{"compound": "Cr₃Ba on an amorphous HfO₂ substrate", "method": "ML-r2SCAN", "remark": "a learned potential made the glass; this method failed a lab check", "effective work function [eV]": 3.30}
{"compound": "CuHf on an amorphous SiO₂ substrate", "method": "ML-r2SCAN", "remark": "a learned potential made the glass; this method failed a lab check", "effective work function [eV]": 3.87}
{"compound": "Be₃W on an amorphous HfSiO₄ substrate", "method": "ML-r2SCAN", "remark": "a learned potential made the glass; this method failed a lab check", "effective work function [eV]": 4.01}
{"compound": "crystalline Be3CrC4 on amorphous HfSiO4", "method": "ML-r2SCAN", "remark": "a learned potential made the glass; this method failed a lab check", "effective work function [eV]": 4.18}
{"compound": "largely disordered LuTi on an amorphous ZrO₂ substrate", "method": "ML-r2SCAN", "remark": "a learned potential made the glass; this method failed a lab check", "effective work function [eV]": 3.51}
{"compound": "Y₃Pt on an amorphous SiO₂ substrate", "method": "ML-r2SCAN", "remark": "a learned potential made the glass; this method failed a lab check", "effective work function [eV]": 3.18}
{"compound": "Ga₃Ag on an amorphous ZrO₂ substrate", "method": "ML-r2SCAN", "remark": "a learned potential made the glass; this method failed a lab check", "effective work function [eV]": 3.92}
{"compound": "crystalline HfTaN₂ on an amorphous HfSiO₄ substrate", "method": "ML-r2SCAN", "remark": "a learned potential made the glass; this method failed a lab check", "effective work function [eV]": 4.67}
{"compound": "TiV on amorphous HfO2", "method": "ML-r2SCAN", "remark": "a learned potential made the glass; this method failed a lab check", "effective work function [eV]": 3.62}
{"compound": "BaPt on an amorphous ZrO₂ substrate, with 7 O/nm² at the interface", "method": "ML-r2SCAN", "remark": "a learned potential made the glass; this method failed a lab check", "effective work function [eV]": 3.98}
{"compound": "Ga₃Al on an amorphous Al₂O₃ substrate", "method": "ML-r2SCAN", "remark": "a learned potential made the glass; this method failed a lab check", "effective work function [eV]": 3.85}
{"compound": "AuPt on an amorphous SiO₂ substrate", "method": "ML-r2SCAN", "remark": "a learned potential made the glass; this method failed a lab check", "effective work function [eV]": 5.01}
{"compound": "Tc on an amorphous ZrO₂ substrate", "method": "ML-r2SCAN", "remark": "a learned potential made the glass; this method failed a lab check", "effective work function [eV]": 4.23}
{"compound": "Bi₃Tl on an amorphous Al₂O₃ substrate", "method": "ML-r2SCAN", "remark": "a learned potential made the glass; this method failed a lab check", "effective work function [eV]": 4.11}
{"compound": "Cu3Hf on amorphous ZrO2", "method": "ML-r2SCAN", "remark": "a learned potential made the glass; this method failed a lab check", "effective work function [eV]": 3.87}
{"compound": "HfSn on amorphous HfO2", "method": "ML-r2SCAN", "remark": "a learned potential made the glass; this method failed a lab check", "effective work function [eV]": 3.62}
{"compound": "crystalline Hf3YC4 on amorphous HfO2 with 7 O/nm² between them", "method": "ML-r2SCAN", "remark": "a learned potential made the glass; this method failed a lab check", "effective work function [eV]": 3.79}
{"compound": "AgTa on an amorphous HfSiO₄ substrate", "method": "ML-r2SCAN", "remark": "a learned potential made the glass; this method failed a lab check", "effective work function [eV]": 4.04}
{"compound": "largely disordered Tc₃Pb on an amorphous HfO₂ substrate, with 4.5 O/nm² at the interface", "method": "ML-r2SCAN", "remark": "a learned potential made the glass; this method failed a lab check", "effective work function [eV]": 4.85}
{"compound": "crystalline Zr₃TiN₄ on an amorphous Al₂O₃ substrate", "method": "ML-r2SCAN", "remark": "a learned potential made the glass; this method failed a lab check", "effective work function [eV]": 3.13}
{"compound": "NiY on amorphous ZrO2 with 2 O/nm² between them", "method": "ML-r2SCAN", "remark": "a learned potential made the glass; this method failed a lab check", "effective work function [eV]": 3.53}
{"compound": "Hf₃Sc on an amorphous Al₂O₃ substrate", "method": "ML-r2SCAN", "remark": "a learned potential made the glass; this method failed a lab check", "effective work function [eV]": 3.57}
{"compound": "Hf₃La on an amorphous Al₂O₃ substrate", "method": "ML-r2SCAN", "remark": "a learned potential made the glass; this method failed a lab check", "effective work function [eV]": 3.44}
{"compound": "Fe₃Pt on an amorphous Al₂O₃ substrate", "method": "ML-r2SCAN", "remark": "a learned potential made the glass; this method failed a lab check", "effective work function [eV]": 4.66}
{"compound": "IrY on an amorphous ZrO₂ substrate", "method": "ML-r2SCAN", "remark": "a learned potential made the glass; this method failed a lab check", "effective work function [eV]": 3.62}
{"compound": "Zr₃Os on an amorphous ZrO₂ substrate", "method": "ML-r2SCAN", "remark": "a learned potential made the glass; this method failed a lab check", "effective work function [eV]": 3.68}
{"compound": "Mg₃Pd on an amorphous ZrO₂ substrate, with 4.5 O/nm² at the interface", "method": "ML-r2SCAN", "remark": "a learned potential made the glass; this method failed a lab check", "effective work function [eV]": 3.58}
{"compound": "PtRe on an amorphous ZrO₂ substrate", "method": "ML-r2SCAN", "remark": "a learned potential made the glass; this method failed a lab check", "effective work function [eV]": 4.63}
{"compound": "Zr₃La on an amorphous HfO₂ substrate", "method": "ML-r2SCAN", "remark": "a learned potential made the glass; this method failed a lab check", "effective work function [eV]": 3.33}
{"compound": "largely disordered VLa on an amorphous HfO₂ substrate", "method": "ML-r2SCAN", "remark": "a learned potential made the glass; this method failed a lab check", "effective work function [eV]": 3.33}
{"compound": "Bi3Pt on amorphous SiO2", "method": "ML-r2SCAN", "remark": "a learned potential made the glass; this method failed a lab check", "effective work function [eV]": 3.97}
{"compound": "crystalline NbPt on amorphous HfO2 with 4.5 O/nm² between them", "method": "ML-r2SCAN", "remark": "a learned potential made the glass; this method failed a lab check", "effective work function [eV]": 4.46}